Estimates for ideal, clean interfaces

According to ML-predicted r²SCAN+rVV10, cubic YB12 (111)/orthorhombic PtGe2 (101) has a work of separation W_sep of 2.45 J m-2.

At the ML-predicted r²SCAN+rVV10 level, hexagonal La (0001)/hexagonal TiB2 (0001) shows a work of separation W_sep of 4.22 J m-2.

According to ML-predicted r²SCAN+rVV10, P63/mmc Ru(10-11) on C2/m Pt3Si(110) has a work of separation W_sep of 4.55 J m-2.

At the ML-predicted r²SCAN+rVV10 level, rhombohedral LiPb (10-11)/fcc Rh (111) shows a work of separation W_sep of 2.58 J m-2.

At the ML-predicted r²SCAN+rVV10 level, the MoSi2 (101)/Os (0001) interface (remark: this method has passed no lab check, and failed one on pairs that react) shows a work of separation W_sep of 4.75 J m-2.

At the ML-predicted r²SCAN+rVV10 level, Pm-3m Pd3Sn(111) on R-3 MgTiO3(01-12) (remark: this method failed a lab check: work of separation) shows a work of separation W_sep of 1.03 J m-2.

At the ML-predicted r²SCAN+rVV10 level, P4/nmm LaSF(001) on Pnma SrHfO3(101) shows a work of separation W_sep of 1.46 J m-2.

At the ML-predicted r²SCAN+rVV10 level, Fm-3m LaS(100) on Fm-3m KCl(100) (remark: this method failed a lab check: work of separation) shows a work of separation W_sep of 0.27 J m-2.

According to ML-predicted r²SCAN+rVV10, orthorhombic PbCl2 (100)/cubic PbSe (100) has a work of separation W_sep of 0.25 J m-2.

According to ML-predicted r²SCAN+rVV10, hexagonal PtSb (10-10)/cubic Ba2MgWO6 (100) (remark: this method failed a lab check: work of separation) has a work of separation W_sep of 0.75 J m-2.

According to ML-predicted r²SCAN+rVV10, fcc Au (110)/hexagonal VB2 (10-12) has a work of separation W_sep of 3.18 J m-2.

According to ML-predicted r²SCAN+rVV10, rhombohedral Al2O3 (01-12)/palmierite-type Ba3V2O8 (0001) has a work of separation W_sep of 0.8 J m-2.

According to ML-predicted r²SCAN+rVV10, hexagonal Zr5Ge3 (10-10)/rhombohedral AgScO2 (0001) (remark: this method failed a lab check: work of separation) has a work of separation W_sep of 2.81 J m-2.

At the ML-predicted r²SCAN+rVV10 level, cubic ZnFe2O4 (100)/cubic SrO (100) shows a work of separation W_sep of 1.3 J m-2.

According to ML-predicted r²SCAN+rVV10, R-3m RbTbS2(10-14) on P-3m1 Mg3Sb2(10-11) has a work of separation W_sep of 0.7 J m-2.

According to ML-predicted r²SCAN+rVV10, monoclinic Ir4Si5 (001)/cubic SrS (100) (remark: this method failed a lab check: work of separation) has a work of separation W_sep of 0.9 J m-2.

At the ML-predicted r²SCAN+rVV10 level, tetragonal Ta2Si (101)/rhombohedral NaRhO2 (10-14) (remark: this method failed a lab check: work of separation) shows a work of separation W_sep of 3.02 J m-2.

According to ML-predicted r²SCAN+rVV10, anti-Ruddlesden-Popper Ca4P2O (110)/rhombohedral Sr2NI (10-14) has a work of separation W_sep of 0.56 J m-2.

According to ML-predicted r²SCAN+rVV10, fcc Pd (100)/palmierite-type Ba3V2O8 (0001) (remark: this method failed a lab check: work of separation) has a work of separation W_sep of 0.6 J m-2.

At the ML-predicted r²SCAN+rVV10 level, cubic GaN (111)A/rhombohedral B6As (0001) shows a work of separation W_sep of 3.51 J m-2.

According to ML-predicted r²SCAN+rVV10, hexagonal Ti (0001)/rhombohedral Ga2O3 (0001) (remark: this method failed a lab check: work of separation) has a work of separation W_sep of 3.08 J m-2.

At the ML-predicted r²SCAN+rVV10 level, cubic Nb3Sn (111)/hexagonal ZnS (10-10) [4H polytype] (remark: this method failed a lab check: work of separation) shows a work of separation W_sep of 2.1 J m-2.

At the ML-predicted r²SCAN+rVV10 level, P213 RuGe(100) on P213 OsSi(100) shows a work of separation W_sep of 4.93 J m-2.

At the ML-predicted r²SCAN+rVV10 level, the VSi-ended V3Si (001)/La (001) interface (remark: this method has passed no lab check, and failed one on pairs that react) shows a work of separation W_sep of 2.89 J m-2.

At the ML-predicted r²SCAN+rVV10 level, fcc Ac (111)/tetragonal Hf2Si (211) shows a work of separation W_sep of 2.35 J m-2.

At the ML-predicted r²SCAN+rVV10 level, tetragonal V3B2 (100)/tetragonal Ta3B2 (100) shows a work of separation W_sep of 4.98 J m-2.

At the ML-predicted r²SCAN+rVV10 level, Ir(001) on Si3N4(0001) (α-silicon nitride structure) (remark: this method failed its lab check) shows a work of separation W_sep of 2.31 J m-2.

At the ML-predicted r²SCAN+rVV10 level, the Co-ended CoSi (111)/Hf (0001) interface (remark: this method has passed no lab check, and failed one on pairs that react) shows a work of separation W_sep of 4.47 J m-2.

According to ML-predicted r²SCAN+rVV10, AlB2-type YbSi2 (11-21)/tetragonal Ti5Se4 (100) has a work of separation W_sep of 1.26 J m-2.

According to ML-predicted r²SCAN+rVV10, Fm-3m Co2MnGa(110) on Pm-3m NbRh3(110) has a work of separation W_sep of 4.49 J m-2.

At the ML-predicted r²SCAN+rVV10 level, Rh(001) on TeO2(101) (paratellurite structure) (remark: this method failed a lab check: a work of adhesion's change between two substrates) shows a work of separation W_sep of 1.26 J m-2.

According to ML-predicted r²SCAN+rVV10, P6322 Ni3N(0001) on I4/mmm Pa(101) has a work of separation W_sep of 6.45 J m-2.